Surrogate-model predictions

Within ML-estimated r2SCAN, the -2 state of O_C bound to a nearest-neighbour C vacancy in SiC (P63mc) (4H) is found to have a migration barrier of 3.6 eV. Y on Ga's site next to interstitial F in hexagonal GaN was studied in surrogate HSE06, where its binding energy when E_F lies at the valence band's top equals 0.55 eV. The nearest-neighbour configuration of Ca on the Hf sublattice and the Be-on-Hf substitution in monoclinic HfO2 was studied in ML-estimated HSE06 (remark: shallow levels aren't counted), where its transition level for +1/0 relative to the VBM equals 0.6 eV. Within surrogate HSE06, Hf in place of one Zr atom next to Sn substituting for Zr in baddeleyite (ZrO2) is found to have an energy lowering upon pairing, Hf_Zr(0) + Sn_Zr(0) → Hf_Zr–Sn_Zr(0) of 0 eV. A Si_i interstitial beside aluminum at a silicon site in α-quartz SiO2 was studied in ML-estimated HSE06 (remark: shallow levels aren't counted), where its E(+3/+2) − E_VBM equals 0.09 eV. Within estimated HSE06, the 1NN complex of Cl on the O sublattice with the Ta-on-Ga substitution in β-Ga2O3 is found to have a binding energy (positive if they attract) (Cl_O(+1) + Ta_Ga(0) → Cl_O–Ta_Ga(+1)) of -0.04 eV. Within ML-HSE06, the nearest-neighbour pair of substitutional Li on the La site and S at a site normally held by O in hexagonal La2O3 (P-3m1) is found to have a pair binding energy at total charge 0 of 1.85 eV. Within ML-estimated r2SCAN, Sb_int carrying total charge +1 in rhombohedral LaAlO3 is found to have a hopping barrier for long-range diffusion of 1.07 eV. Within ML-HSE06, F on the O site next to a Be_i interstitial in rock-salt MgO (remark: shallow levels aren't counted) is found to have a +3/+1 ionization level above the VBM of 4.57 eV. A single Ta atom replacing Ge as a nearest neighbour of Nb occupying one Ge site in rutile GeO2 was studied in ML-estimated HSE06 (remark: shallow levels aren't counted), where its ε(+2/0) − E_V equals 3.63 eV. Within estimated HSE06, one F atom in place of a host As atom paired with the F interstitial at nearest-neighbour distance in zinc-blende GaAs is found to have a neutral binding energy of 2.15 eV. Within ML-estimated HSE06, a complex of beryllium replacing an aluminum atom and tungsten replacing an aluminum atom in α-Al2O3 (remark: shallow levels aren't counted) is found to have an energy of the -1/-2 transition above the valence band top of 7.03 eV. Within estimated HSE06, a complex of Sc on the Zn sublattice and the S_O substitutional defect at nearest-neighbour separation in zincite (ZnO) is found to have a binding energy of the pair in charge state +1 of -0.22 eV. The V_Hf-V_Zr pair in HfZrO4 (Pc) (an ordered alloy) was studied in surrogate HSE06, where its charge-conserving binding energy for v_Hf(-4) + v_Zr(-2) → v_Hf–v_Zr(-6) equals -0.13 eV. In on the C sublattice in the first coordination shell of the Be_C substitutional defect in C (Fd-3m) was studied in estimated HSE06, where its energy lowering upon pairing, Be_C(0) + In_C(0) → Be_C–In_C(0) equals 6.07 eV. Within surrogate HSE06, Si on Sn's site next to a vacancy of Sn in rutile SnO2 is found to have a binding energy for E_F pinned at mid-gap of 1.09 eV. Substitutional C on the B site with the Hf_B substitutional defect as its nearest neighbour in BN (F-43m) was studied in ML-predicted HSE06, where its complex binding energy for total charge +2 equals -0.4 eV. La(i)(+1) in SiGe (ordered zinc-blende) was studied in ML-predicted HSE06, where its migration barrier equals 1.65 eV. Carbon at an oxygen site paired with germanium on the silicon site in hafnon (HfSiO4) was studied in surrogate HSE06 (remark: shallow levels aren't counted), where its transition level below conduction band (+4/+2) equals 4.68 eV. Within ML-estimated HSE06, the nearest-neighbour configuration of the B monovacancy and As occupying one B site in cubic BAs (remark: shallow levels aren't counted) is found to have a 0/-1 transition level relative to the CBM (downward) of 0.98 eV. Within ML-predicted r2SCAN, diffusing Ru interstitials, q = 0 in zinc-blende InP is found to have a hopping barrier for long-range diffusion of 0.98 eV. The nearest-neighbour pair of substitutional Y on the Al site and the Lu-on-Al substitution in wurtzite AlN (P63mc) was studied in ML-predicted HSE06, where its charge-conserving binding energy for Lu_Al(0) + Y_Al(0) + e⁻ → Lu_Al–Y_Al(-1) equals 0.02 eV. Within surrogate HSE06, a single F atom replacing O and the Nb_Be substitutional defect on neighbouring sites in wurtzite BeO is found to have a neutral complex dissociation energy of 2.89 eV. Within ML-HSE06, a complex of Ti on the Cu site and a F interstitial in Cu2O (Pn-3m) is found to have a binding energy of the pair in charge state 0 of 0.97 eV. Within surrogate HSE06, the Fe-on-Si substitution directly beside the C interstitial in β-Si3N4 (P63/m) is found to have a charge-conserving binding energy for Fe_Si(-1) + C_i(+1) → Fe_Si–C_i(0) of 1.75 eV. The first-neighbour pair formed by the Na_Ti substitutional defect and the N_O substitutional defect in anatase TiO2 was studied in estimated HSE06 (remark: shallow levels aren't counted), where its transition level above valence band (-1/-4) equals 2.59 eV. C at a Ge site paired with a Cl_i interstitial in diamond-cubic Ge was studied in estimated HSE06, where its neutral complex dissociation energy equals 0.55 eV. Within estimated HSE06, the La_Y-H_i pair in cubic Y2O3 is found to have a fixed-charge binding energy for La_Y(0) + H_i(-1) → La_Y–H_i(-1) of 0.08 eV. Within surrogate HSE06, Pd on Si's site next to Pd on Si's site in diamond cubic Si (Fd-3m) is found to have a binding energy (positive if they attract) (Pd_Si(+1) + Pd_Si(+1) → Pd_Si–Pd_Si(+2)) of 0.89 eV. Within ML-HSE06, Ba substituting for Zn next to Sb replacing a Zn atom in zinc-blende ZnSe (remark: shallow levels aren't counted) is found to have a ε(0/-1) − E_V of 2.06 eV.